Rough figures, taken from calculations and perturbed at random

## monoclinic HfO2, Y occupying one Hf site adjacent to interstitial Li
approximate HSE06 results
remark: the host may rearrange around Y_Hf(+1)
binding energy (positive if they attract) (Fermi level at the host's own trapped hole's level): 0.15 eV